ML-r2SCAN+rVV10 gives CH5B9Cl5Rb (P4/nmm) a mh* of 5.0 m₀.
ML-r²SCAN gives NpO6SbY (P-31c) a mh* of 18.3 m₀.